The numbers that follow are not calculations or measurements: all are machine-learned estimates of what the specified method would give. Some random noise has been added.

Turning to the first-neighbour pair formed by the Sb-on-O substitution and Ge on the Ti sublattice in TiO2 (P42/mnm) (remark: all defects neutral), the ML-HSE06 binding energy amounts to 0.8 eV.
For the defect-defect binding energy for CdTe with interstitial Al sitting right next to one Cr atom in place of a host Cd atom (remark: all defects neutral), the ML-HSE06 value is 1.60 eV.
What does ML-HSE06 give for the binding energy (energy released when two neutral defects form a neutral pair) of the nearest-neighbour pair of a vacant As site and substitutional O on the As site in InGaAs2 (P-4m2)? 0.5 eV.
As for the 1NN complex of the H interstitial with interstitial vanadium in wurtzite BeO, the neutral-pair binding energy with ML-HSE06 comes out at about 0.8 eV.
System: the Mn interstitial as a nearest neighbour of the B_i defect in GaN (P63mc); functional: ML-HSE06; binding energy (drop in energy from two distant neutral defects to one neutral pair): about 1.8 eV.
If ML-HSE06 is used for Na at an interstitial site adjacent to S on the O sublattice in Al2O3 (R-3c) (remark: all defects neutral), the resulting pair binding energy is about -0.24 eV.
The pair binding energy (energy of the isolated neutral defects minus that of the neutral pair) for a single W interstitial next to the Mn interstitial in cubic BN, according to ML-HSE06, is 3.12 eV.
